The numbers that follow are not calculations or measurements: all are machine-learned estimates of what the specified method would give. Some random noise has been added.

For the interstitial trapping energy (energy before capture minus energy after, neutral charge states throughout) for a monovacancy with one Si substituted in its first shell in diamond-cubic germanium after capturing a single Fe interstitial, the ML-predicted HSE06 hybrid DFT value is 3.9 eV.
In this work, the binding energy E_b (positive means attraction) for neutral pair from neutral constituents for N on a lattice site complexed with O on a lattice site (N_Ge–O_Ge) in diamond-cubic germanium (Fd-3m, no. 227) at the ML-predicted HSE06 hybrid DFT level is 1.0 eV.
Based on ML-predicted HSE06 hybrid DFT, the Eb for neutral defects (isolated defects minus complex) for the vacancy–O complex (V_Ge–O_Si) in zincblende SiGe (atomically ordered alloy) is estimated at 1.6 eV.
Going by ML-predicted HSE06 hybrid DFT, the pairing energy (neutral defects, positive = bound) for Br at a substitutional site adjacent to interstitial Pt in diamond-cubic germanium (#227) should be about 1.85 eV.
Note that the ML-predicted HSE06 hybrid DFT pairing energy (neutral defects, energy cost of separating the pair) for Ag on Ge's site next to P on Si's site in zinc-blende SiGe (F-43m, an ordered alloy) is 1.5 eV.
Within the ML-predicted HSE06 hybrid DFT approximation, the E_bind (> 0 is attractive) for neutral defects for a zirconium atom occupying a germanium lattice site next to a sodium atom occupying a silicon lattice site (Zr_Ge–Na_Si) in zinc-blende SiGe (compositionally ordered alloy) takes the value 2.7 eV.
Our ML-predicted HSE06 hybrid DFT estimate of the complex binding energy for neutral defects (positive if bound) for a Cu_{Si}-Al_{i} pair in Si-I is 3.0 eV.
